Estimates, from a fitted model

# ML-estimated elastic stiffness c_12 [GPa]; ML-estimated linear thermal expansion coefficient [10⁻⁶/K]; ML-estimated temperature of fusion [kelvin]
ZnBi6Se10: 33.8 14.4 1011
DyCr intermetallic: 29.2 11.7 1359
KYbO2 (potassium ytterbium oxide): 42.4 13.6 2078
rhombohedral Gd2Sn17 intermetallic (R-3m, rhombohedral): 37.0 18.1 721
Nb0.35Mo0.65 intermetallic: 168 5.6 2591
Rb3SeF: 10.7 30.1 983
TiSiO4: 88 4.9 1677
PO2: 20.7 22.8 613